Approximate values from a learned model for real and hypothetical materials:

Ir(111)/HfB2(11-20) by ML-r2SCAN+rVV10 → contact potential 1.13 eV
NiB(111)/TiAl3(101) by ML-r2SCAN+rVV10 → contact potential 0.92 eV
TaSe3(001)/Rh(100), lattice match 3 by ML-r2SCAN+rVV10 → contact potential 0.29 eV
LaZn(100)/Ni3Si(111) by ML-r2SCAN+rVV10 → contact potential -1.22 eV
Na(100)/Mo(110) by ML-r2SCAN+rVV10 → contact potential -2.05 eV
Tl(10-10)/Rh(111), lattice match 4 by ML-r2SCAN+rVV10 → contact potential -1.54 eV
P42/mnm TaO2(100) on Fm-3m TaN(100), fit 2 by ML-r2SCAN+rVV10 → contact potential 1.46 eV
Ho(10-10)/TiTc(100), lattice match 4 by ML-r2SCAN+rVV10 → contact potential -0.73 eV
SrSn(010)/Au(100) by ML-r2SCAN+rVV10 → contact potential -3.07 eV
Ti6O(0001)/Ti5Si3(10-10) by ML-r2SCAN+rVV10 → contact potential 0.66 eV
PrHg(111)/Hf3AlN(001) by ML-r2SCAN+rVV10 → contact potential -0.67 eV
TaAs2(20-1)/Ag(110), lattice match 2 by ML-r2SCAN+rVV10 → contact potential 0.98 eV
SrRuO3(101)/MoP(10-11) by ML-r2SCAN+rVV10 → contact potential 0.24 eV
Ir(111)/NbSi2(0001), lattice match 2 by ML-r2SCAN+rVV10 → contact potential 1.52 eV
MoGe2(001)/TiC(100) by ML-r2SCAN+rVV10 → contact potential -0.37 eV
Hf(0001)/Cu(111) by ML-r2SCAN+rVV10 → contact potential -0.38 eV